Estimates for ideal, clean interfaces

- HfB12(100) (Fm-3m)/LaSn3(100) (Pm-3m) junction: ML-r2SCAN+rVV10 ideal work of separation 2.18 J/m^2
- Fm-3m Ca(111) on P63/mmc Pm(0001): ML-r2SCAN+rVV10 ideal work of separation 1.3 J/m^2
- R-3m KSmS2(10-14) on Pna21 BiInO3(110): ML-r2SCAN+rVV10 ideal work of separation 0.81 J/m^2
- CoPt(100) (P4/mmm)/RuSe2(100) (Pa-3) junction: ML-r2SCAN+rVV10 (remark: this method failed a lab check: work of separation) ideal work of separation 2.21 J/m^2
- Ta5B6(010) (Cmmm)/NaBr(100) (Fm-3m) junction: ML-r2SCAN+rVV10 (remark: this method failed a lab check: work of separation) ideal work of separation 0.37 J/m^2
- P6/mmm SrAg5(0001) on Fm-3m BaF2(111): ML-r2SCAN+rVV10 (remark: this method failed a lab check: work of separation) ideal work of separation 0.56 J/m^2
- Ni3Si(100) (Pm-3m)/Mo3Ge(110) (Pm-3n) junction: ML-r2SCAN+rVV10 ideal work of separation 5.07 J/m^2
- PtS(001) (P42/mmc)/SrO2(001) (I4/mmm) junction: ML-r2SCAN+rVV10 ideal work of separation 0.36 J/m^2
- HfIr3(111) (Pm-3m)/Co(10-10) (P63/mmc) junction: ML-r2SCAN+rVV10 ideal work of separation 4.61 J/m^2
- P63/mmc C(0001) on R-3c GaF3(0001): ML-r2SCAN+rVV10 (remark: this method failed a lab check: work of separation) ideal work of separation 0.27 J/m^2
- MoO2(001) (P42/mnm)/HfRu(100) (Pm-3m) junction: ML-r2SCAN+rVV10 ideal work of separation 4.39 J/m^2
- NbAs(001) (I41md)/SrTl(100) (Pm-3m) junction: ML-r2SCAN+rVV10 ideal work of separation 2 J/m^2
- P4/mmm CoPt(001) on P6/mmm LaGa2(10-12): ML-r2SCAN+rVV10 ideal work of separation 3.39 J/m^2
- RuAl(110) on OsB2(210) (ruthenium diboride structure): ML-r2SCAN+rVV10 (remark: this method has passed no lab check, and failed one on pairs that react) ideal work of separation 3.79 J/m^2
- ZrMo2(110) (Fd-3m)/ZrRh3(100) (Pm-3m) junction: ML-r2SCAN+rVV10 ideal work of separation 5.26 J/m^2
- Cmcm Zr3AlN(001) on Pnma SrY2O4(100): ML-r2SCAN+rVV10 (remark: this method failed a lab check: work of separation) ideal work of separation 1.63 J/m^2
- As(0001) (R-3m)/Fe2B(211) (I4/mcm) junction: ML-r2SCAN+rVV10 ideal work of separation 1.25 J/m^2
- P63/mmc WS2(0001) on Pnnm CaCl2(100): ML-r2SCAN+rVV10 ideal work of separation 0.16 J/m^2
- Zr-terminated SrZrO3(010) with a Pb(001) overlayer: ML-r2SCAN+rVV10 (remark: this method failed a lab check: a work of adhesion's change between two substrates) ideal work of separation 0.61 J/m^2
- TaRu(110) (P4/mmm)/PdCoO2(01-12) (R-3m) junction: ML-r2SCAN+rVV10 ideal work of separation 3.76 J/m^2
- In(110) (I4/mmm)/Mo2B(211) (I4/mcm) junction: ML-r2SCAN+rVV10 ideal work of separation 2.6 J/m^2
- Na(111) (Im-3m)/Ti3AlC(100) (Pm-3m) junction: ML-r2SCAN+rVV10 ideal work of separation 0.95 J/m^2
- NbRuSb(110) (F-43m)/Li3NbO4(110) (I-43m) junction: ML-r2SCAN+rVV10 ideal work of separation 0.91 J/m^2
- P4/mbm V3B2(201) on Pnma LaScO3(100): ML-r2SCAN+rVV10 (remark: this method failed a lab check: work of separation) ideal work of separation 2.49 J/m^2